Estimates, from a fitted model

# ML-estimated ΔH_f [eV/at.]; ML-estimated volume per atom [Å³ per atom]; ML-estimated elastic modulus [GPa]; ML-estimated Debye temperature θ_D [K]
Li2Ni9S11, -0.60, 15.2, 91, 340
Ni3Ag2Sb8Te22, -0.13, 29, 47.4, 170
KCs2NdCl6, -2.48, 36, 22.2, 160
NaLaH8N4 [P21/c], -0.49, 10.5, 40.4, 360
TiGa, -0.48, 16.0, 192, 450
Dy2WSO5, -2.99, 14.0, 145, 350
CeHf2O6, -3.77, 12.5, 222, 430
CaMg, -0.11, 32, 37.0, 320